compound, symmetry, method, birefringence Δn
Dy2Co(SeO4)2(TeO3)2, "P-1, #2", ML-r2SCAN+U and HSE06, 0.112